Estimated by a model fitted to DFT

bulk 2H-MoS2, C on S's site next to In on Mo's site; estimated HSE06; pair binding energy for a Fermi level at the valence band's top: 0.46 eV
4H-SiC, substitutional Bi on the Si sublattice paired with Zn replacing a C atom; ML-predicted HSE06; neutral-state association energy: 2.61 eV
α-Al2O3 (R-3c), C at an Al site paired with a Fe_Al substitution; surrogate HSE06; energy lowering upon pairing, C_Al(+1) + Fe_Al(+1) → C_Al–Fe_Al(+2): 0.58 eV
bixbyite In2O3 (Ia-3), Mg_In-Re_In complex; surrogate HSE06; defect-pair binding energy for Mg_In(-1) + Re_In(+2) → Mg_In–Re_In(+1): 0.86 eV